Properties predicted by machine learning for possibly hypothetical materials (not first-principles results):

Y3Cr2Ga9 (Immm) by ML-r²SCAN -> formation energy from the elements -0.5 eV per atom
Ac₅Ni₃O₁₄Rh₂ (#115) by ML-r²SCAN -> formation energy from the elements -2.5 eV per atom
Na12SiAs3N4 (P-421m) by ML-r²SCAN -> formation energy from the elements -0.4 eV per atom
Al₉In₄N₁₃ (#19) by ML-r²SCAN -> formation energy from the elements -1.1 eV per atom
CsNb3O8 (P21/m) by ML-HSE06 -> formation energy from the elements -2.7 eV per atom
CoP₆₄V₁₅ (#60) by ML-r²SCAN -> formation energy from the elements -0.4 eV per atom
CuGd₄Hf₂O₁₂ (#2) by ML-r²SCAN -> formation energy from the elements -3.2 eV per atom
Al₂Ba₃N₄ (#15) by ML-r2SCAN+rVV10 -> formation energy from the elements -1.1 eV per atom